formula & theory & φ$_{Bn}$ [eV] \\
\hline
RuAl(110) on MgO(110) (rock salt structure) & ML-r²SCAN+rVV10 with HSE06 band edges & 2.92 \\
diamond-structured C(001) with a Sn(100) overlayer & ML-r²SCAN+rVV10 with HSE06 band edges & 4.43 \\
YPO$_4$(100) with an Au(001) overlayer & ML-r²SCAN+rVV10 with HSE06 band edges & 4.18 \\
AlF$_3$(11$\bar{2}$0) with an Os(0001) overlayer & ML-r²SCAN+rVV10 with HSE06 band edges & 2.42 \\
Li$_2$SiO$_3$(100) with a CuAu(101) overlayer & ML-r²SCAN+rVV10 with HSE06 band edges & 3.85 \\
BaO(001) with a CuPd(110) overlayer & ML-r²SCAN+rVV10 with HSE06 band edges & 1.80 \\
CaZrO$_3$(001) with an AgMg(110) overlayer & ML-r²SCAN+rVV10 with HSE06 band edges & 1.31 \\
Au(111) on CuAlO2(01−12) (delafossite structure) & ML-r²SCAN+rVV10 with HSE06 band edges & 2.04 \\